Values estimated by a neural network for possibly hypothetical materials.

ML-r2SCAN+rVV10 predicts that the Pt(100)–1L-SnO interface has an unrelaxed work of separation W_sep of 2.82 J/m^2.
ML-HSE06 with spin–orbit coupling gives AlSb/MgTe, coherently strained to (001)-oriented Cd0.125Mg0.875Te (remark: this method failed a lab check) an E_v(AlSb) - E_v(MgTe) of 1.34 eV.
ML-r2SCAN+rVV10 gives melt-quenched amorphous Ge0.67Ta0.33O2.17 (remark: a learned potential made the glass) an elastic modulus (E) of 63 GPa.
ML-r2SCAN+rVV10 gives the Mo(100)–1L-GeS interface an unrelaxed work of separation W_sep of 5.14 J/m^2.
ML-DFT (r2SCAN) gives ScY on top of amorphous HfO2, with 7 O/nm² at the interface (remark: a learned potential made the glass; this method failed a lab check) an effective work function (EWF) of 3.31 eV.
ML-r2SCAN with HSE06 band edges predicts that antimony substituting for selenium in RbZr2(PSe4)3 in No. 148 (remark: further charges may be stable) has a transition level ε(+/0) measured from the VBM of 0.83 eV.
ML-r2SCAN with HSE06 band edges predicts that ScSb in contact with GaAs(110) (remark: this method failed a lab check) has an electron injection barrier of 0.59 eV.
ML-DFT (r2SCAN) predicts that amorphous SiO2/HfO2 with a mixed-oxide dipole layer (75% Zr, 25% P) (remark: a learned potential made the glass; this method failed a lab check; the HfO2 is largely crystalline) has a shift in threshold voltage of -0.179 V.